KSe3H (space group P1) was studied in ML-HSE06 hybrid DFT, where its static dielectric constant equals 8. Within ML-r2SCAN and r2SCAN+rVV10, RbBeScO3 (space group No. 11) is found to have a static dielectric constant of 11. YCl3 (space group No. 12) was studied in ML-r2SCAN+U+rVV10 and HSE06, where its static dielectric constant equals 5.3. Within ML-HSEsol, Zn3SSe2 (space group Cc) is found to have a static dielectric constant of 9. Ag2CdP2S6 (space group No. 2) was studied in ML-r2SCAN and r2SCAN+rVV10, where its static dielectric constant equals 10. Within ML-r2SCANh, IrTaO4 (space group I41md) is found to have a static dielectric constant of 23. MgCaSn2P4 (space group No. 155) was studied in ML-r2SCAN and r2SCAN+rVV10, where its static dielectric constant equals 16. InHfIrO6 (space group P42nm) was studied in ML-PBEsol+U, where its static dielectric constant equals 25.